Rough figures, taken from calculations and perturbed at random

| Crystal | Case | Functional | Rate-limiting migration barrier (along [0 0 1]) [eV] |
|---|---|---|---|
| ZrSiO4 | Ni atom at an interstitial site, q = +2, zircon-type, unpaired electrons: 2 | approximate HSE06 | 0.4 |